{"formula": "tetragonal BNO4", "sg": "I41/a, no. 88", "xc": "ML-r2SCAN with spin–orbit coupling", "coefficient α of the linear-in-k spin splitting in the conduction band [eV Å]": 0.0000}
{"formula": "orthorhombic Zr2Zn2In", "sg": "Cmmm, no. 65", "xc": "ML-DFT-r2SCAN", "specific heat capacity at constant volume c_V (T = 298 K) [J g⁻¹ K⁻¹]": 0.277}
{"formula": "orthorhombic Ca6Cu2Ga", "sg": "Fmmm, no. 69", "xc": "ML-DFT-r2SCAN", "crystallographic density D_x [g/cm3]": 2.79}
{"formula": "orthorhombic AgInTeSe", "sg": "I212121, no. 24", "case": "at 300 K", "xc": "ML-r2SCAN+rVV10", "wave-like tunneling share of κ_L in percent": 17.4}
{"formula": "Sc2HfAs3", "sg": "I4/mmm", "xc": "ML-r2SCAN+rVV10", "Pugh's ratio B/G": 1.51}
{"formula": "rhombohedral Sc3Au8Ga", "sg": "R3m, no. 160", "xc": "ML-DFT-r2SCAN", "reflectivity (550 nm) [%]": 56.4}
{"formula": "tetragonal Mg5In4Rh", "sg": "P4/mmm, no. 123", "xc": "ML-DFT-r2SCAN", "transverse contraction ratio": 0.344}
{"formula": "triclinic Ra4WSe6S", "sg": "P-1, no. 2", "xc": "ML-r2SCAN+rVV10", "predicted slope of the minimum direct gap vs. ln(V/V_0) [eV]": 1.19}